Learned estimates of DFT results for possibly hypothetical materials (not simulated directly)

Compound	Space group	Method	Remark	Estimated energy gap [eV]
GaHf3N4	Pm-3m	ML-hybrid DFT (HSE06)	-	0.00
PrErTe3	P2_1/m	ML-hybrid DFT (HSE06)	4f levels left out	0.67
Pr2In6GaFe6Ni2	I-4	ML-hybrid DFT (HSE06)	4f levels left out	0.00
Sr3LaMg3As6	P-6m2	ML-hybrid DFT (HSE06)	-	0.00
K8Y6AlTlO16	P2_1/c	ML-DD-RSH-CAM with spin-orbit coupling	-	5.20
Ba7Cu3H17	P31c	ML-DD-RSH-CAM with spin-orbit coupling	-	3.32
ordered Cs0.4Rb0.6Cl	C2/m	ML-hybrid DFT (HSE06)	-	6.18
KInSe2	I4/mcm	ML-hybrid DFT (HSE06)	-	2.63
Te28W4N5Cl15O4	Pcca	ML-hybrid DFT (HSE06)	-	1.28
Mg3AsN	Pnma	ML-hybrid DFT (HSE06)	-	2.14
BaNiSe	P2_13	ML-hybrid DFT (HSE06)	-	1.13
CeCl3F	C2/m	ML-hybrid DFT (HSE06)	-	2.14
AlCr3Te6	I4_1/amd	ML-hybrid DFT (HSE06)	-	0.00
Ti7Sn14Ge3O48	P1	ML-hybrid DFT (HSE06)	-	3.91
ordered Cs1.5K0.5AuSb	Pm	ML-hybrid DFT (HSE06)	-	1.51
EuGeSbO6	P312	ML-GW (G₀W₀@r2SCAN)	-	3.29